Machine-learning estimates, not calculations

formula; method; remark; separation work [J/m2]
ZrIr₃(100)/zinc tin phosphide (110) junction; ML-r2SCAN+rVV10; this method failed a lab check: work of separation; 3.8
P43212 ZnP2(001) on P42/mcm AgTaF6(001); ML-r2SCAN+rVV10; -; 0.83